Approximate values from a learned model for materials that may not exist.

ML-r²SCAN run on rhombohedral BiMg2ScO6 (0001) surface (R3) finished: specific surface energy = 1.30 J m⁻²
ML-r²SCAN run on cubic TaMnNi4 (1 1 0) surface (F-43m) finished: specific surface energy = 2.56 J m⁻²
ML-r²SCAN run on orthorhombic BaRh2Cu3 (1 3 1) surface (Cmcm) finished: specific surface energy = 1.23 J m⁻²
ML-r2SCAN+rVV10 run on orthorhombic TeONH (0 0 1) surface (Pnma) finished: specific surface energy = 0.23 J m⁻²